We used a machine-learned model to estimate what the named method would give for every value below; these are not calculations or measurements. Some random noise has been added.

The work of separation after relaxation obtained with ML-r2SCAN+rVV10 for CoAl(110) deposited over 5.7e14 B atoms per square centimetre on rock salt-type MgO(001) (remark: this method failed a lab check: a work of adhesion's change between two substrates) is 1.73 J/m2.
We consider Nb(110)/LaScO3(010) (orthorhombic perovskite structure) with 4.6 atoms/nm² of F between film and substrate (remark: this method failed a lab check: a work of adhesion's change between two substrates), for which the ML-r2SCAN+rVV10 interfacial work of separation (both surfaces relaxed, impurity retained by the one that binds it more strongly) is 2.4 J/m2.
For reference, the ML-r2SCAN+rVV10 work of adhesion (energy per area to part the interface into relaxed surfaces, leaving the impurity where the energy is lower) for an overlayer of CuAu(101) on rock salt-type TaC(001) with 3.8 atoms of S per square nanometre at the buried interface (remark: this method has passed no lab check, and failed one on pairs that react) is about 1.0 J/m².
As for the Ir(111)/rutile-type OsO2(110) interface after the addition of B at 6.6 atoms per nm² (remark: this method has passed no lab check, and failed one on pairs that react), the relaxed film-substrate work of separation with ML-r2SCAN+rVV10 comes out at about 3.5 J/m².
For a film of Cu(111) on B-ended ReB2(0001) (rhenium diboride structure) with O at 0.56 monolayer coverage at the interface (remark: this method has passed no lab check, and failed one on pairs that react), the relaxed work of separation at the ML-r2SCAN+rVV10 level of theory is 0.52 J/m².
For rutile-type RuO2(101) covered first with 0.62 ML of F and then with Au(111) (remark: this method has passed no lab check, and failed one on pairs that react), the ML-r2SCAN+rVV10 work of adhesion (energy per area to part the interface into relaxed surfaces, leaving the impurity where the energy is lower) is about 1.3 J/m².
According to ML-r2SCAN, the relaxed work of separation for an overlayer of Ru(0001) on SrO(110) (rock salt structure) with 2/3 ML of Cl at the buried interface (remark: not checked against measurements) equals 0.47 J/m2.
Our ML-r2SCAN+rVV10 estimate of the interfacial work of separation (both surfaces relaxed, impurity retained by the one that binds it more strongly) for the Pt(111)/Li2SiO3(100) (lithium metasilicate structure) interface with H at 5.0 atoms per nm² (remark: this method failed a lab check: a work of adhesion's change between two substrates) is 0.6 J/m².
At the ML-r2SCAN level, the interfacial work of separation for Al3Sc(111) bonded to Zr-ended aluminium diboride-type ZrB2(0001) with P at 5.3 atoms per nm² in between (remark: not checked against measurements) is 1.9 J/m2.
We report the ML-r2SCAN+rVV10 relaxed interfacial work of separation for an overlayer of Ag(111) on rutile-type OsO2(101) with 1.2e15 H atoms per square centimetre at the buried interface (remark: this method has passed no lab check, and failed one on pairs that react) as 0.75 J/m².
In this work, the work of adhesion (energy per area to part the interface into relaxed surfaces, leaving the impurity where the energy is lower) for the interface between Sn(100) and rock salt-type TaC(001) containing Cl at a coverage of 2/3 ML (remark: not checked against measurements) at the ML-r2SCAN level is 0.2 J/m².
For a layer of CuAu(101) on a substrate of MoB(112) (α-MoB structure) with Cl at 0.33 monolayer coverage sandwiched between them (remark: this method has passed no lab check, and failed one on pairs that react), ML-r2SCAN+rVV10 gives the separation energy per unit area (after relaxation, impurity kept on the side that minimizes the energy) as 0.5 J/m2.
According to ML-r2SCAN, the relaxed work of adhesion for an interface holding 12.1 atoms of Cl per square nanometre between Pd(001) and Sr-ended SrHfO3(101) (orthorhombic perovskite structure) (remark: not checked against measurements) equals 1.09 J/m2.
In the ML-r2SCAN description of Ir(111) bonded to B-ended aluminium diboride-type TiB2(0001) with B at an areal density of 9.0 nm^-2 in between (remark: not checked against measurements), the interfacial work of separation (both surfaces relaxed, impurity retained by the one that binds it more strongly) is 3.17 J/m2.
Method: ML-r2SCAN+rVV10; property: relaxed adhesion energy (work per area to split the interface, minimized over which surface keeps the impurity); structure: the Be(0001)/MoB2(10-14) (rhombohedral MoB2 structure) interface with 2.9 atoms of Ti per square nanometre (remark: this method has passed no lab check, and failed one on pairs that react); value: 2.5 J/m2.
The ML-r2SCAN+rVV10 data give the interfacial work of separation (both surfaces relaxed, impurity retained by the one that binds it more strongly) for the Al(001)/HfC(110) (rock salt structure) boundary decorated with F at 0.83 monolayer coverage (remark: this method has passed no lab check, and failed one on pairs that react) as about 3.8 J/m².
For an overlayer of Bi(0001) on tugarinovite-type MoO2(-101) with 8.9 atoms of Cl per square nanometre at the buried interface (remark: not checked against measurements), we find the ML-r2SCAN impurity-modified work of separation to be 0.3 J/m².
Property: separation energy per unit area (after relaxation, impurity kept on the side that minimizes the energy); system: Bi(0001) on MoSi2(110) (molybdenum disilicide structure) with a sheet density of 8.1e14 B atoms per cm² trapped beneath the film (remark: not checked against measurements); ML-r2SCAN value: about 0.62 J/m².
